These calculated values have been blurred a little, so none is exact

## zircon-type ZrSiO4, Al on Si's site next to a vacancy of O
approximate HSE06 results
E_C − ε(+1/0): 2.91 eV

## wurtzite GaN [P63mc], substitutional Ca on the Ga site immediately neighbouring Cd occupying one Ga site
approximate HSE06 results
transition level below conduction band (0/-1): 3.01 eV

## rutile SnO2 [P42/mnm], Zn at a site normally held by Sn and the Zn-on-Sn substitution on neighbouring sites
approximate HSE06 results
remark: the host may rearrange around Zn_Sn–Zn_Sn(0); the host may rearrange around Zn_Sn–Zn_Sn(-1)
depth of the 0/-1 level below the CBM: 1.27 eV

## rutile (TiO2), interstitial H atom next to the Nb_Ti substitutional defect
approximate HSE06 results
remark: sensitive to the host's soft mode
transition level below conduction band (+2/0): -0.03 eV

## HfZrO4 [Pc], Ga replacing a Hf atom beside a F_O substitution, an ordered alloy
approximate HSE06 results
ε(+1/0) measured down from the conduction band edge: 4.55 eV